Estimates, from a fitted model

For each compound: ML-estimated band gap [eV]; ML-estimated thermal conductivity [W m⁻¹ K⁻¹]; ML-estimated mean atomic volume [Å³/atom]; ML-estimated Debye temperature [K]
CuInRb2SbSe4 1.64 0.55 30 169
N2OSmTa [Imma, #74] 2.00 3.8 12.7 431
PbMo2Gd4O13 3.05 1.6 13.8 337
Mn3O26Sn8Sr7 2.87 2.4 13.6 427
K2Mn0.1Re0.9H9 5.16 2.1 12.2 264
BiAgO2 2.15 1.8 17.5 192
Hg2Tl6Ba5Ge3Se16 1.86 0.31 30 152
KTi1.98Mn0.02F7 6.05 2.3 13.5 404
Sr3B2Se3O12 4.90 1.7 14.2 355
PtI2 1.66 2.5 32 120
FeKTe2 0.53 2.1 32 158
Be3Bi2 0.22 7.1 18.7 233
MgHgGeSe4 1.91 0.80 26 196
Lu2Te2.56Se1.44O11 [C2/c, #15] 3.95 1.3 14.6 263
GeZrO3 3.24 5.2 14.5 376
Rb4IrO4 [C2/m] 1.06 1.2 21 192
AlP0.98Sb0.02 2.32 39 21 522
TbZnB4.95Ga0.05O10 6.67 5.3 9.0 703
YTaGe2O8 4.76 3.9 11.5 502
Cs5Se6 1.65 0.57 41 128
Ge0.75Sn0.25Se 0.99 0.8 24 205
Mo0.07W0.93S2 2.08 90 17.7 260
In8S5.66Te9.34 1.20 0.8 29 179
Be0.1Hg0.9Te 0.25 0.79 32 140
Li2Hg0.7Cd0.3SnSe4 1.56 1.2 26 197
InAs0.2N0.8 0.53 21 17.6 330
Sr2Zn0.85Mg0.15N2 1.56 2.4 19.2 339
Ag8TiSe6 0.76 0.27 22 159
Eu0.4Ba0.6C6O10 2.81 3.0 14.4 276
CdSc2Se2S2 1.88 2.7 23 255
AgVCs2Se4 1.41 0.56 34 133
K2NaBi(ClBr2)2 2.77 0.39 32 156